Neural-network predictions for possibly hypothetical materials (not calculations).

[ML-r2SCAN with HSE06 band edges] CuAl/SiGe(001) (remark: this method failed a lab check): electron barrier = 0.67 eV
[ML-r2SCAN with HSE06 band edges] Mo2S3 on 6H-SiC(0001) (remark: this method failed a lab check): electron barrier = 0.37 eV
[ML-r2SCAN with HSE06 band edges] La3In on Si(001), with segregated W (remark: this method failed a lab check): electron barrier = 0.22 eV
[ML-r2SCAN with HSE06 band edges] LaIr₅/InGaAs₂(001) (remark: this method failed a lab check): electron barrier = -0.22 eV
[ML-r2SCAN with HSE06 band edges] CaGe₂/c-BN(110) (remark: this method failed a lab check): electron barrier = 2.00 eV
[ML-r2SCAN with HSE06 band edges] W₅Si₃/F-terminated diamond(001) (remark: this method failed a lab check): electron barrier = 1.59 eV
[ML-r2SCAN with HSE06 band edges] TiRh3 on 3C-SiC(001) (remark: this method failed a lab check): electron barrier = 0.67 eV
[ML-r2SCAN with HSE06 band edges] OsO2 on 3C-SiC(001) (remark: this method failed a lab check): electron barrier = 0.52 eV
[ML-r2SCAN with HSE06 band edges] LaNi₃/AlN(101̄0) (remark: this method failed a lab check): electron barrier = 2.78 eV
[ML-r2SCAN with HSE06 band edges] ScB12 on AlN(000-1) (remark: this method failed a lab check): electron barrier = 1.45 eV
[ML-r2SCAN with HSE06 band edges] Hf₅Ga₃/H-terminated diamond(001) (remark: this method failed a lab check): electron barrier = 4.90 eV
[ML-r2SCAN with HSE06 band edges] YTe/Ga₂AsP(001) (remark: this method failed a lab check): electron barrier = 0.95 eV